Estimates for ideal, clean interfaces

When Mg(0001) on top of HfSi(111) is calculated with ML-predicted r2SCAN+rVV10 (remark: this method has passed no lab check, and failed one on pairs that react), the work of separation (WoS) is 1.86 J/m^2.
When P63/mcm Zr5Al3C(10-10) on Pm-3m BaMoO3(110) is calculated with ML-predicted r2SCAN+rVV10, the work of interfacial separation is 2.4 J/m^2.
When Ge$_2$ON$_2$(110) on top of orthorhombic BiVO$_4$(010) is calculated with ML-predicted r2SCAN+rVV10, the work of interfacial separation is 1.69 J/m^2.
We ran ML-predicted r2SCAN+rVV10 on ThSe(100) on top of V$_3$Ge(100) and found that its work of interfacial separation is 2.14 J/m^2.
We ran ML-predicted r2SCAN+rVV10 on Ti$_3$Al(0001) on top of α-W(111) and found that its work of interfacial separation is 4.79 J/m^2.
When Pnma HfSi(001) on P42/nmc Nb4O5(201) is calculated with ML-predicted r2SCAN+rVV10, the work of interfacial separation is 2.1 J/m^2.
We ran ML-predicted r2SCAN+rVV10 on Ni(001) on top of LaPO$_4$(001) (remark: this method failed a lab check: a work of adhesion's change between two substrates) and found that its work of separation (WoS) is 1.14 J/m^2.
We ran ML-predicted r2SCAN+rVV10 on HoTe(100) on top of Ru(0001) and found that its work of interfacial separation is 2.51 J/m^2.
We ran ML-predicted r2SCAN+rVV10 on C2/m HgCdO2(11-1) on Immm CsS(010) and found that its work of interfacial separation is 0.51 J/m^2.
When HoNiSb(110) on top of LaYO$_3$(001) is calculated with ML-predicted r2SCAN+rVV10, the work of interfacial separation is 1.98 J/m^2.
When Ti$_3$Al(0001) on top of La$_4$Ti$_3$O$_{12}$(0001) is calculated with ML-predicted r2SCAN+rVV10 (remark: this method failed a lab check: work of separation), the work of interfacial separation is 2.19 J/m^2.
When Mo$_3$B$_2$(201) on top of BaF$_2$(110) is calculated with ML-predicted r2SCAN+rVV10 (remark: this method failed a lab check: work of separation), the work of interfacial separation is 0.82 J/m^2.
We ran ML-predicted r2SCAN+rVV10 on F-43m Li2AgSb(100) on Fm-3m CaTe(100) and found that its work of interfacial separation is 0.93 J/m^2.
We ran ML-predicted r2SCAN+rVV10 on TiO$_2$(101) (P4$_2$/mnm) on top of tetragonal GeO$_2$(110) and found that its work of interfacial separation is 1.05 J/m^2.
We ran ML-predicted r2SCAN+rVV10 on Pt(100) on top of Ir$_2$P(100) and found that its work of interfacial separation is 5.35 J/m^2.
We ran ML-predicted r2SCAN+rVV10 on I-43d Cu15Si4(100) on Fm-3m KI(100) (remark: this method failed a lab check: work of separation) and found that its work of interfacial separation is 0.52 J/m^2.
When I4/mcm Pt3Ge(112) on Pna21 CdP2(100) is calculated with ML-predicted r2SCAN+rVV10 (remark: this method failed a lab check: work of separation), the work of interfacial separation is 1.75 J/m^2.
When SrMg$_2$Sb$_2$(0001) on top of GaF$_3$(0001) is calculated with ML-predicted r2SCAN+rVV10, the work of interfacial separation is 2.1 J/m^2.
We ran ML-predicted r2SCAN+rVV10 on ZnGa$_2$Te$_4$(100) on top of MgGeP$_2$(001) and found that its work of interfacial separation is 1.08 J/m^2.
We ran ML-predicted r2SCAN+rVV10 on PrCd(100) on top of Ti$_2$AlN(0001) and found that its work of interfacial separation is 2.68 J/m^2.
We ran ML-predicted r2SCAN+rVV10 on Nb$_2$Se(001) on top of Os(10$\bar{1}$1) and found that its work of interfacial separation is 2.9 J/m^2.
We ran ML-predicted r2SCAN+rVV10 on CoSi$_2$(110) on top of NdGa$_2$(0001) and found that its work of interfacial separation is 3.1 J/m^2.
When Hf(10$\bar{1}$1) on top of LaScO$_3$(100) is calculated with ML-predicted r2SCAN+rVV10 (remark: this method failed a lab check: work of separation), the work of interfacial separation is 2.06 J/m^2.
When TiS$_3$(001) on top of BaTe$_2$(112) is calculated with ML-predicted r2SCAN+rVV10, the work of interfacial separation is 0.37 J/m^2.